At the ML-r2SCAN level, monoclinic Lu5ZrN6 (space group C2/m) shows an imaginary part of the dielectric function at 633 nm of 0.2.

At the ML-r2SCAN level, cubic La3Mg2GaRuPt (space group F-43m) shows an imaginary part of the dielectric function at 633 nm of 19.7.

According to ML-r2SCAN, orthorhombic TaNb2Cr (space group Cmmm) has an imaginary part of the dielectric function at 633 nm of 25.1.

At the ML-r2SCAN level, tetragonal ScNbRhSi2 (space group I-4m2) shows an imaginary part of the dielectric function at 633 nm of 23.9.

At the ML-r2SCAN level, orthorhombic Zr6Co2Ir (space group Immm) shows an imaginary part of the dielectric function at 633 nm of 27.2.

According to ML-r2SCAN, tetragonal Fe7Ni14Ir15Pt3 (space group I4/mmm) has an imaginary part of the dielectric function at 633 nm of 34.0.

At the ML-r2SCAN level, rhombohedral Ir5Si3 (space group R-3m) shows an imaginary part of the dielectric function at 633 nm of 10.3.

At the ML-r2SCAN level, Pd2Ir2Ca (space group P4/mbm) shows an imaginary part of the dielectric function at 633 nm of 25.8.

At the ML-r2SCAN level, tetragonal Cu2IrSn (space group P4/mmm) shows an imaginary part of the dielectric function at 633 nm of 14.9.

According to ML-r2SCAN, orthorhombic Gd3Os (space group Pnma) has an imaginary part of the dielectric function at 633 nm of 18.4.

According to ML-r2SCAN, cubic LaZrW4 (space group F-43m) has an imaginary part of the dielectric function at 633 nm of 32.4.

At the ML-r2SCAN level, Sr3Pt4Cu4 (space group I-43m) shows an imaginary part of the dielectric function at 633 nm of 19.8.